These calculated values have been blurred a little, so none is exact

According to approximate HSE06 hybrid DFT, an arsenic-on-nitrogen substitution paired with a beryllium interstitial defect in wurtzite GaN has a complex binding energy (As_N⁰ + Beᵢ²⁺ ⇌ (As_N–Beᵢ)²⁺, positive means attraction) of 0.5 eV.